Estimates from a network trained on simulations for known or invented materials

| Crystal | Symmetry | System | Method | Remark | Result |
|---|---|---|---|---|---|
| TbTmAg2Se4 | C2/c | Sr on Ag's site, in the growth that favours it most | ML-r²SCAN with HSE06 band edges | further charges may be stable | formation energy E_f of the defect with charge +1 for a Fermi level at the top of the valence band 0.53 eV |
| PdGeSe₃ | C2/m | - | ML-r²SCAN+rVV10 | - | predicted rate of change of the minimum vertical gap with the natural logarithm of volume 1.70 eV |
| Ca₃As₄ | Fdd2 | - | ML-r²SCAN+rVV10 and r²SCAN | - | highest piezoelectric harvester figure of merit 0.24 GPa |
| Ti8Zn8Ir3Rh | I4/mmm | - | ML-r2SCAN meta-GGA | - | spin polarisation at the Fermi level 4 % |